Surrogate-model predictions

estimated r2SCAN+rVV10 gives a C2/m tantalum ditelluride (20-1)/P-3m1 BaMg2P2(0001) stack (remark: this method failed a lab check: work of separation) a work of separation of 0.5 J/m².
estimated r2SCAN+rVV10 predicts that an I-43d Sc4C3(110)/Pm-3m barium stannate (110) stack has a work of separation of 3.3 J/m².
estimated r2SCAN+rVV10 gives a Fm-3m zirconia(110)/P6_3mc aluminum nitride (11-20) stack a work of separation of 2.1 J/m².
estimated r2SCAN+rVV10 predicts that an I4_1/amd titanium dioxide (101)/P6_3/mmc MgMoN2(0001) stack has a work of separation of 2.1 J/m².
estimated r2SCAN+rVV10 gives a Cmcm zirconium digermanide (010)/I-4 CZTS(100) stack (remark: this method failed a lab check: work of separation) a work of separation of 1.9 J/m².
estimated r2SCAN+rVV10 gives a Cc copper germanium sulfide (010)/R-3m SnSb2Te4(0001) stack a work of separation of 0.3 J/m².
estimated r2SCAN+rVV10 gives a Pm-3m ScPt(110)/P6_3mc zinc oxide (11-20) stack (remark: this method failed a lab check: work of separation) a work of separation of 3.1 J/m².
estimated r2SCAN+rVV10 gives an I4/mmm indium(001)/F-43m indium phosphide (100) stack (remark: this method failed a lab check: work of separation) a work of separation of 1.2 J/m².